Formula & Symmetry & Functional & R(550 nm) [%] \\
\hline
CoAl3Zn2 & P4/mmm, No. 123 & ML-r²SCAN & 66.9 \\
Sr8YThPd10 & Fm-3m, No. 225 & ML-r²SCAN & 54.1 \\
AlZn2B8Pd4Rh8C4 & P42/nmc & ML-r²SCAN & 50.7 \\
HfNbRhCu & F-43m, No. 216 & ML-r²SCAN & 50.0 \\
LaPdIn5 & P4/mmm, No. 123 & ML-r²SCAN & 67.0 \\
Al5BiCl4 & Pmmm, No. 47 & ML-r²SCAN+rVV10 & 41.0 \\
Tl5AmS4 & C2/m, No. 12 & ML-r²SCAN+rVV10 & 30.9 \\
Ti3GeRh12 & P4/mmm, No. 123 & ML-r²SCAN & 66.1 \\
La3Ru2Zn9 & Immm, No. 71 & ML-r²SCAN & 59.2 \\
Y3Si3NbN8 & R-3m, No. 166 & ML-r²SCAN & 13.9 \\
Ag3Sn2Al & P4/mmm, No. 123 & ML-r²SCAN & 75.8 \\
TiMoSn4 & C2/m, No. 12 & ML-r²SCAN & 53.3 \\
NiAuGa2 & P-3m1, No. 164 & ML-r²SCAN & 55.9 \\
Ti2Pt6Mg & C2/m, No. 12 & ML-r²SCAN & 57.6 \\
Dy2Sb2As2Pd & P63/mmc, No. 194 & ML-r²SCAN & 48.0 \\
Ca3Cu2Y4 & Cm & ML-r²SCAN & 57.1 \\